Estimated by a model fitted to DFT

1. film of cubic TiW (110) [bcc (110)] on orthorhombic Pd3B (001): estimated r2SCAN+rVV10 work of interfacial separation 4.42 J/m²
2. film of orthorhombic platinum dioxide (110) on cubic SnF3 (100): estimated r2SCAN+rVV10 work of interfacial separation 0.91 J/m²
3. film of orthorhombic Zr3AlN (021) on hexagonal aluminum diboride (10-12): estimated r2SCAN+rVV10 work of interfacial separation 4.28 J/m²
4. film of cubic cobalt disilicide (110) on rhombohedral lanthanum aluminate (01-12): estimated r2SCAN+rVV10 (remark: this method failed a lab check: work of separation) work of interfacial separation 1.5 J/m²
5. film of orthorhombic iridium monosilicide (011) on orthorhombic iron diphosphide (010): estimated r2SCAN+rVV10 (remark: this method failed a lab check: work of separation) work of interfacial separation 2.44 J/m²
6. film of cubic neodymium monotelluride (100) on tetragonal neodymium oxychloride (001): estimated r2SCAN+rVV10 (remark: this method failed a lab check: work of separation) work of interfacial separation 0.42 J/m²
7. Pm-3m FeCo(110) on Ia-3 Sc2O3(110): estimated r2SCAN+rVV10 (remark: this method failed a lab check: work of separation) work of interfacial separation 1.26 J/m²
8. film of hexagonal trititanium aluminide (0001) on trigonal MgAl2C2 (0001): estimated r2SCAN+rVV10 (remark: this method failed a lab check: work of separation) work of interfacial separation 2.34 J/m²
9. Fd-3m LaNi2(100) on Fd-3m Bi2Ru2O7(111): estimated r2SCAN+rVV10 work of interfacial separation 3.54 J/m²
10. film of hexagonal ThIr5 (0001) on hexagonal Ti2InN (0001): estimated r2SCAN+rVV10 work of interfacial separation 6.68 J/m²
11. film of cubic YIr2 (100) on cubic Nb3Au (111): estimated r2SCAN+rVV10 work of interfacial separation 4.55 J/m²
12. film of orthorhombic magnesium germanium nitride (010) on cubic lead titanate (110): estimated r2SCAN+rVV10 work of interfacial separation 1.74 J/m²
13. film of cubic scandium fluoride (110) on tetragonal Sr2ZnN2 (001): estimated r2SCAN+rVV10 work of interfacial separation 0.55 J/m²
14. film of hexagonal scandium oxysulfide (0001) on orthorhombic germanium monosulfide (100): estimated r2SCAN+rVV10 work of interfacial separation 0.35 J/m²
15. Pm-3m HoMg(100) on Pm-3m KHgF3(110): estimated r2SCAN+rVV10 (remark: this method failed a lab check: work of separation) work of interfacial separation 5.18 J/m²
16. film of cubic scandium antimonide (100) on hexagonal tantalum digermanide (10-10): estimated r2SCAN+rVV10 work of interfacial separation 1.64 J/m²
17. film of cubic lanthanum (100) on cubic palladium diarsenide (100): estimated r2SCAN+rVV10 work of interfacial separation 2.78 J/m²
18. Fm-3m YB12(111) on P42/mnm MnO2(101): estimated r2SCAN+rVV10 (remark: this method failed a lab check: work of separation) work of interfacial separation 3.5 J/m²
19. film of orthorhombic LaRh (010) on trigonal neodymium oxide (0001): estimated r2SCAN+rVV10 (remark: this method failed a lab check: work of separation) work of interfacial separation 0.88 J/m²
20. Pnma CoB(001) on I41/amd YSi2(001): estimated r2SCAN+rVV10 work of interfacial separation 3.38 J/m²
21. film of cubic molybdenum (110) on hexagonal zinc sulfide (0001)A: estimated r2SCAN+rVV10 (remark: this method failed a lab check: work of separation) work of interfacial separation 1.92 J/m²
22. film of cubic ScRh3 (100) on tetragonal hafnium silicate (101): estimated r2SCAN+rVV10 (remark: this method failed a lab check: work of separation) work of interfacial separation 1.97 J/m²
23. R-3m SnSb2Te4(0001) on P63/mmc SrCuAs(10-12): estimated r2SCAN+rVV10 work of interfacial separation 0.68 J/m²
24. P-62m TaN(11-20) on F-43m NiMnSb(100): estimated r2SCAN+rVV10 work of interfacial separation 2.64 J/m²